Predictions of a model fitted to DFT for known or invented materials (not calculations):

We ran an ML model of a dielectric-dependent hybrid with spin–orbit coupling on the BaZr0.5Sn0.5O3/SrZrO3 heterojunction grown on PbZr0.25Hf0.75O3(001) (remark: this method failed a lab check) and found that its valence band offset (BaZr0.5Sn0.5O3 relative to SrZrO3) is -0.02 eV.

We ran an ML model of a dielectric-dependent hybrid with spin–orbit coupling on the LaAlO3/KTaO3 heterojunction grown on Ca0.5Pb0.5Zr0.5Hf0.5O3(001) (remark: this method failed a lab check) and found that its valence band offset (LaAlO3 relative to KTaO3) is 0.15 eV.

When PbSnO3/LaSc0.5In0.5O3 on SrSnO3(001) is calculated with an ML model of a dielectric-dependent hybrid with spin–orbit coupling (remark: this method failed a lab check), the valence band offset (PbSnO3 relative to LaSc0.5In0.5O3) is 0.59 eV.

We ran an ML model of a dielectric-dependent hybrid with spin–orbit coupling on La0.5Bi0.5Sc0.25Lu0.75O3/BaHf0.25Ti0.75O3 on YInO3(001) (remark: this method failed a lab check) and found that its valence band offset (La0.5Bi0.5Sc0.25Lu0.75O3 relative to BaHf0.25Ti0.75O3) is 0.98 eV.

When Ca0.5Pb0.5HfO3/SrZr0.75Hf0.25O3 on BiInO3(001) is calculated with an ML model of a dielectric-dependent hybrid with spin–orbit coupling (remark: this method failed a lab check), the valence band offset (Ca0.5Pb0.5HfO3 relative to SrZr0.75Hf0.25O3) is 1.40 eV.

We ran an ML model of a dielectric-dependent hybrid with spin–orbit coupling on the CaSnO3/Ba0.5Pb0.5TiO3 heterojunction grown on Ba0.5Pb0.5TiO3(001) (remark: this method failed a lab check) and found that its valence band offset (CaSnO3 relative to Ba0.5Pb0.5TiO3) is -1.73 eV.

When the Sr0.5Ca0.5SnO3/LaYO3 heterojunction grown on La0.5Bi0.5Al0.25Sc0.75O3(001) is calculated with an ML model of a dielectric-dependent hybrid with spin–orbit coupling (remark: this method failed a lab check), the valence band offset (Sr0.5Ca0.5SnO3 relative to LaYO3) is -0.84 eV.

When β-Al1.25Ga0.75O3/β-Al1.5In0.25Ga0.25O3 on β-Ga2O3(001) is calculated with an ML model of a dielectric-dependent hybrid with spin–orbit coupling (remark: this method failed a lab check), the valence band offset (β-Al1.25Ga0.75O3 relative to β-Al1.5In0.25Ga0.25O3) is 0.09 eV.